Estimated by a model fitted to DFT

trigonal SiO2(10-11)/CdF2(111) stack by ML-estimated r²SCAN+rVV10 => ideal work of separation (W_sep) 2.19 J m-2
TiN(001) on TiSi2(010) (C54 structure) by ML-estimated r²SCAN+rVV10 (remark: this method has passed no lab check, and failed one on pairs that react) => separation work 1.6 J m-2
Li(110)/Y-terminated aluminium diboride-structured YB2(11−21) by ML-estimated r²SCAN+rVV10 (remark: this method has passed no lab check, and failed one on pairs that react) => separation work 1.35 J m-2
Pm-3m LaPd3(100) on Pa-3 RuSe2(100) by ML-estimated r²SCAN+rVV10 (remark: this method failed a lab check: work of separation) => ideal work of separation (W_sep) 2.06 J m-2
Fm-3m YB12(111) on P63/mmc Ti2GaN(0001) by ML-estimated r²SCAN+rVV10 => ideal work of separation (W_sep) 8.61 J m-2
HfB2(11-20)/PtF4(110) stack by ML-estimated r²SCAN+rVV10 (remark: this method failed a lab check: work of separation) => ideal work of separation (W_sep) 3.87 J m-2
BeSe(110)/Ag2O3(010) stack by ML-estimated r²SCAN+rVV10 => ideal work of separation (W_sep) 3.23 J m-2
PtIn2(111)/MnPd(001) stack by ML-estimated r²SCAN+rVV10 => ideal work of separation (W_sep) 2.5 J m-2